Task: estimate the ML-r²SCAN result for amorphous Si-Se-Te-Sb (33 at.% Se, 21 at.% Te and 12 at.% Sb, balance Si) (remark: a learned potential made the glass).
Answer: static relative permittivity 10.4

Task: estimate the ML-r²SCAN result for amorphous In65Si18Sn17 oxide (remark: a learned potential made the glass).
Answer: static relative permittivity 13.7

Q: What does ML-r²SCAN give for amorphous Se-Zn-Te (18 at.% Zn and 17 at.% Te, balance Se) (remark: a learned potential made the glass)?
A: The static relative permittivity is 15.5.

Q: What does ML-r²SCAN give for amorphous tin magnesium gallium oxide (Sn₀.₇₃Mg₀.₁₇Ga₀.₁O₁.₇₈) (remark: a learned potential made the glass)?
A: The static relative permittivity is 13.9.

Task: estimate the ML-r²SCAN result for amorphous Zr95Si5 oxide (remark: a learned potential made the glass).
Answer: static relative permittivity 23.1

Q: What does ML-r²SCAN give for amorphous boron magnesium silicon oxide (B₀.₄₂Mg₀.₄Si₀.₁₈O₁.₃₉) (remark: a learned potential made the glass)?
A: The static relative permittivity is 6.18.

Q: What does ML-r²SCAN give for amorphous Te-Ge-Se-P (33 at.% Ge, 19 at.% Se and 8 at.% P, balance Te) (remark: a learned potential made the glass)?
A: The static relative permittivity is 20.2.

Q: What does ML-r²SCAN give for amorphous Si₀.₅₄₉C₀.₁₁N₀.₃₄₁:H (9 at.% H, ρ = 2.550 g/cm³) (remark: a learned potential made the glass)?
A: The static relative permittivity is 10.4.

Q: What does ML-r²SCAN give for amorphous HfLuON (36 at.% Hf, 3.6 at.% Lu, 26.6 at.% O and 33.8 at.% N) (remark: a learned potential made the glass)?
A: The static relative permittivity is 24.9.

Task: estimate the ML-r²SCAN result for amorphous Al55Nb23Ti22 oxide (remark: a learned potential made the glass).
Answer: static relative permittivity 15.6

Task: estimate the ML-r²SCAN result for amorphous La61Mg27Hf12 oxide (remark: a learned potential made the glass).
Answer: static relative permittivity 22.9

Q: What does ML-r²SCAN give for amorphous Ba39Nb35B16Ti10 oxide (remark: a learned potential made the glass)?
A: The static relative permittivity is 14.3.